Estimates for ideal, clean interfaces

* WC(11-20) grown on PbSe(110): ML-predicted r²SCAN+rVV10 (remark: this method failed a lab check: work of separation) ideal work of separation (W_sep) 1.8 J/m^2